Estimates, from a fitted model

ML-estimated band gap [electron-volts]
RhAs$_{0.95}$Ta$_{0.05}$O$_4$: 2.05
PbZr0.22Ti0.78O3: 3.77
N$_2$NiSn: 1.10
C2/m Pr$_2$Mn$_3$Sb$_{3.6}$P$_{0.4}$S$_{12}$: 1.35
Tl6Co(TeS5)2: 1.32
Na$_{0.25}$Li$_{0.75}$Sr$_3$NbO$_6$: 4.09
Ag$_2$AlCrS$_4$: 1.63
As$_3$Eu$_5$H$_{10}$Y$_3$: 1.18
Fmm2 BCa$_2$LiO$_4$: 6.29
AgAsS3: 2.04
Pnma Ca$_3$GaP$_3$: 1.48
BaCrAgS3: 1.24
Hg$_{0.9}$Mg$_{0.1}$Te: 0.23
CoLaO$_{12}$W$_3$: 2.37
Ca$_3$Na$_2$O$_{12}$Se$_4$: 5.16
Ba3Zr2S6.65Se0.35: 1.35
H$_4$O$_8$Pt$_3$: 2.05
SnPb$_2$Se$_{2.5}$S$_{0.5}$: 0.21
Sr3FeClO4: 2.29
Ibam Na$_2$Mn$_{0.2}$Co$_{0.8}$Se$_2$: 1.66
KV2O5: 0.75
P$_4$O$_{4.9}$C$_{2.1}$: 4.70
Zn$_{0.87}$Hg$_{0.13}$Se: 1.80
Cl$_3$Gd$_3$Mg$_3$O$_{18}$Te$_4$: 3.75
AgO$_{12}$Sn$_2$V$_3$: 2.41
Ag$_2$Cs$_2$GeTe$_4$: 1.29
Ag$_7$O$_4$Rb: 1.52
Ca$_{0.95}$Cd$_{0.05}$F$_2$: 10.34
ErN2O2: 3.23
TbZn3P3: 0.75
CaGa$_2$O$_3$S: 4.23
Ti$_{0.7}$Sn$_{0.3}$O$_2$: 3.23